Values estimated by a neural network for real and hypothetical materials (not calculations).

Crystal & Space group & System & Method & Remark & Result \\
\hline
hexagonal ScTe(10$\bar{1}$0) grown on hexagonal WC(10$\bar{1}$0) & - & - & ML-r²SCAN+rVV10 & this method failed a lab check & work of separation 1.52 J/m² \\
trigonal HfRh$_{3}$Pd$_{2}$ & P$\bar{3}$m1, #164 & - & ML-r2SCAN & - & predicted band gap 0.00 eV \\
hexagonal Nb$_{2}$CuGa$_{3}$ & P6$_{3}$/mmc, #194 & copper–gallium anti-site defect pair, charge: 0 & ML-r2SCAN & - & energy to exchange two nearby atoms 0.76 eV \\
glassy Ta$_{11}$Ag$_{7}$Te$_{82}$ & - & - & ML-r²SCAN+rVV10 & a learned potential made the glass & formation energy -0.01 eV/atom \\
Sr8Ag6Sn2Bi3Sb5 & P2/m & - & ML-r²SCAN+rVV10 & - & formation energy -0.76 eV/atom \\
monoclinic Sr$_{3}$Bi$_{4}$P$_{2}$S$_{8}$O$_{4}$ & P2$_{1}$/c, #14 & interstitial bismuth (Bi$_\text{i}$) & ML-r²SCAN with HSE06 band edges & further charges may be stable & transition level above valence band (+1/0) 1.66 eV \\
glassy Al$_{5}$As$_{32}$Se$_{35}$S$_{28}$ & - & - & ML-r²SCAN+D3 & a learned potential made the glass & predicted gap without tail states 1.76 eV \\
(Pa,Nb)O$_{x}$-inserted amorphous SiO$_{2}$/HfO$_{2}$ (inserted cations: 75% Pa, 25% Nb) & - & - & ML-r2SCAN & a learned potential made the glass; this method failed a lab check; the HfO2 is largely crystalline & threshold shift -0.199 V \\
trigonal Tl$_{4}$Nb$_{2}$O$_{7}$ & P$\bar{3}$m1, #164 & - & ML-r²SCAN+rVV10 & without LO-TO splitting & highest zone-center phonon 873 cm-1 \\
layered antiperovskite Na$_{4}$OI$_{2}$(001)/cubic ZrO$_{2}$(110) interface & - & - & ML-r²SCAN+rVV10 with HSE06 band edges & - & valence offset (film less substrate) 1.14 eV \\
interface of ZnTe$_{0.5}$S$_{0.5}$ with Al$_{0.125}$Ga$_{0.875}$As$_{0.875}$P$_{0.125}$ on a (001) InP substrate & - & - & ML-HSE06+SOC & this method failed a lab check & electron barrier from the first layer into the second -0.53 eV \\
AgCo2O4 & Pmmn & at 300 K & ML-r²SCAN+U & - & isotopically pure lattice thermal conductivity 19.0 W/(m K) \\
Ir$_{3}$Pt$_{2}$RaSi$_{5}$Y$_{2}$ & P2/m, No. 10 & - & ML-r2SCAN & - & shear modulus 63 GPa \\
melt-quenched amorphous Mo$_{75}$Zr$_{9}$P$_{16}$ & - & - & ML-r2SCAN & a learned potential made the glass; the modulus is about 15% above a fully relaxed glass's & Young's modulus 172 GPa \\
glassy Sr$_{0.42}$Zr$_{0.34}$Al$_{0.2}$La$_{0.04}$O$_{0.761}$N$_{0.466}$ & - & - & ML-r²SCAN with HSE06's shift & a learned potential made the glass; this method failed a lab check & predicted Tauc gap 3.37 eV \\
F-43m BN(110) on P4mm BaTiO3(110) & - & - & ML-r²SCAN+rVV10 with HSE06 band edges & - & valence offset (film less substrate) 1.52 eV \\
monoclinic Cs$_{3}$HTe$_{2}$ & P2$_{1}$/c, #14 & (100) face & ML-r²SCAN+rVV10 & - & surface energy 0.21 J/m2 \\
orthorhombic Li$_{2}$Co$_{2}$(SO$_{4}$)$_{3}$ & Pbcn, #60 & - & ML-r²SCAN+U & - & bulk modulus 69 GPa \\
orthorhombic Ba$_{2}$Nb$_{4}$Ag$_{2}$Po$_{2}$O$_{17}$ & Pnna, #52 & (101) face & ML-r2SCAN & - & ionization potential 5.17 eV \\
tetragonal HfTa$_{2}$Fe$_{9}$Ga$_{4}$ & P4/mmm, #123 & - & ML-r2SCAN & - & predicted band gap 0.00 eV \\
CsHf3Te3 & R3 & - & ML-r²SCAN+rVV10 & - & bulk modulus 45.3 GPa \\
hexagonal Zr$_{2}$Cu$_{3}$C$_{4}$ & P6$_{3}$/mmc, #194 & - & ML-r²SCAN+rVV10 & - & bulk modulus 206 GPa \\
orthorhombic SrRhBi & Pnma, #62 & - & ML-r²SCAN, from the Fermi surface & - & mean plasma frequency 3.20 eV \\
Ca3(PO4)2 & R-3m & - & ML-r2SCAN & - & static dielectric constant 21.6 \\